Neural-network predictions for real and hypothetical materials.

Crystal & Symmetry & Case & Theory & Surface energy σ [J/m2] \\
\hline
Sc$_{3}$SiTe$_{2}$ & #71 & (001) slab & ML-r2SCAN+rVV10 & 0.69 \\
Mo3C2 & Pnnm & (111) surface & ML-r²SCAN & 2.60 \\